Rough figures, taken from calculations and perturbed at random

hexagonal La2O3, Al substituting for La next to a V_O vacancy by approximate HSE06 → ε(0/-1) referenced to the valence band edge 5.07 eV
silicon, nearest-neighbor pair of carbon in place of one silicon atom and bismuth on the silicon site by approximate HSE06 → ε(+1/0) − E_V 0.71 eV
orthorhombic Si2N2O, vacant Si site next to a H_i interstitial by approximate HSE06 (remark: the host may rearrange around v_Si–H_i(-1)) → ε(-1/-2) − E_V 2.84 eV
crystalline InGaZnO4, with Ga and Zn ordered in rows, complex of substitutional Sn on the Ga sublattice and a F_i interstitial by approximate HSE06 → transition level above valence band (+1/0) 0.36 eV
bixbyite Y2O3, substitutional Ge on the Y site and a vacancy on the Y sublattice on neighbouring sites by approximate HSE06 (remark: Ge_Y–v_Y(+2) can rearrange into a lower defect; the host may rearrange around Ge_Y–v_Y(+2); a lower state of Ge_Y–v_Y(+2) may be missing; the host may rearrange around Ge_Y–v_Y(+1)) → +2/+1 charge-state transition energy above the VBM 0.89 eV
SiGe (F-43m), Sn migration by the interstitial mechanism, ordered zinc-blende, charge 0 by approximate r2SCAN → migration enthalpy (in all three dimensions) 1 eV
polar orthorhombic HfO2, nearest-neighbour pair of Mg substituting for Hf and a single Sc atom replacing Hf by approximate HSE06 → charge-conserving binding energy for Mg_Hf(-2) + Sc_Hf(-1) → Mg_Hf–Sc_Hf(-3) 0.18 eV
Pt (Fm-3m), Si_Pt–V_Pt complex, fcc by approximate r2SCAN (remark: The final single points moved r2SCAN's barrier by -0.10 eV, so it depends on the k-points, or on which electronic state a run finds) → energy barrier for diffusion (excluding formation) (in all three dimensions) 0.03 eV
α-Al2O3 (R-3c), complex of the C_Al substitutional defect and Cl substituting for O at nearest-neighbour separation by approximate HSE06 (remark: C_Al–Cl_O(-3) has rearranged away from the named sites; C_Al–Cl_O can rearrange into a lower defect; the host may rearrange around C_Al(-3)) → binding energy (positive if they attract) (C_Al(-3) + Cl_O(+1) + e⁻ → C_Al–Cl_O(-3)) 4.97 eV
bulk 2H-WSe2, vacant W site beside Mo in place of one W atom by approximate HSE06 → binding energy of the 0 complex -0.03 eV
4H-SiC, complex of P at a site normally held by C and an empty C lattice site at nearest-neighbour separation by approximate HSE06 → energy released by the reaction P_C(+1) + v_C(+2) → P_C–v_C(+3) -0.63 eV
MoS2 (P63/mmc), Cl in interstitial configuration [-1], bulk 2H by approximate HSE06 (remark: r2SCAN's barrier changed by -0.26 eV from the smaller supercell to the larger, so it may not be converged in the cell's size) → migration barrier (within the (0 0 1) plane) 1.35 eV
rock-salt MgO, nearest-neighbor pair of the magnesium vacancy and boron substituting for magnesium by approximate HSE06 → ε(0/-1) above the valence band maximum 0.98 eV
alpha-GaN, substitutional Sn on the Ga site paired with O on the N sublattice at nearest-neighbour distance by approximate HSE06 → defect-pair binding energy for O_N(+1) + Sn_Ga(+1) → O_N–Sn_Ga(+2) -0.8 eV
BN (F-43m), complex of a S_N substitution and a Si atom occupying a B site by approximate HSE06 → binding energy at E_F = mid-gap -2.33 eV
bixbyite In2O3, Mg_In-Sn_In complex by approximate HSE06 → binding energy with the Fermi level at the conduction band's bottom 0.6 eV
BAs (F-43m), P migration by the interstitial mechanism, zinc-blende, charge +1 by approximate r2SCAN → energy barrier for diffusion (excluding formation) (in all three dimensions) 1.29 eV
zinc-blende GaAs, Si occupying one Ga site and one O atom in place of a host As atom side by side by approximate HSE06 → neutral-state association energy 0.95 eV
zinc-blende CdTe (F-43m), P substituting for Te and the H_i defect on neighbouring sites by approximate HSE06 → binding energy (positive if they attract) (Fermi level at mid-gap) 1.13 eV
C (Fd-3m), N on C's site next to P on C's site by approximate HSE06 → Fermi-level-dependent binding energy at the valence band's top -1.05 eV
GeO2, Sn_Ge–V_Ge pair carrying total charge -4, rutile by approximate r2SCAN → diffusion barrier (along [0 0 1]) 2.61 eV
beta-Ga2O3 (C2/m), S substituting for O as a nearest neighbour of one Hf atom in place of a host Ga atom by approximate HSE06 (remark: Hf_Ga–S_O(+5) may not be converged; the host may rearrange around Hf_Ga–S_O(+5)) → +5/+3 level, VBM-referenced 0.43 eV
wurtzite AlN, N interstitial beside an Y_Al substitution by approximate HSE06 → binding energy for all-neutral constituents 0.44 eV
zircon, ZrSiO4, La on Zr's site next to a vacancy of O by approximate HSE06 → transition level above valence band (+1/-1) 3.57 eV
α-quartz SiO2 (P3221), complex of a B atom occupying a Si site and interstitial Cu by approximate HSE06 (remark: the host may rearrange around B_Si–Cu_i(-2)) → transition level for 0/-2 relative to the VBM 7.02 eV
zinc-blende AlAs (F-43m), Si on Al's site next to a vacancy of Al by approximate HSE06 (remark: Si_Al–v_Al can rearrange into a lower defect; v_Al can rearrange into a lower defect) → pair binding energy for a Fermi level at mid-gap 0.74 eV
YF3, Ti interstitial, q = +4, orthorhombic by approximate r2SCAN → migration energy (along [0 1 0]) 0.94 eV
InGaAs2 (P-4m2), He(i) in the 0 charge state, ordered zinc-blende by approximate r2SCAN → migration energy (within the (0 0 1) plane) 0.12 eV
HfZrO4 (Pc), nearest-neighbour pair of La on the Zr sublattice and the La_Zr substitutional defect, an ordered alloy by approximate HSE06 → binding energy (positive if they attract) (Fermi level at the conduction band's bottom) -0.01 eV
diamond-cubic Ge (Fd-3m), 1NN complex of the N_Ge substitutional defect with Ga occupying one Ge site by approximate HSE06 → binding energy (positive if they attract) (between neutral defects) 1.27 eV
cuprite (Cu2O), Na on Cu's site next to a vacancy of Cu by approximate HSE06 (remark: the host may rearrange around v_Cu(0)) → binding energy at E_F = the valence band's top 0.48 eV
rutile SnO2, In on the Sn site paired with a vacant O site by approximate HSE06 → binding energy with pair and constituents neutral 3.15 eV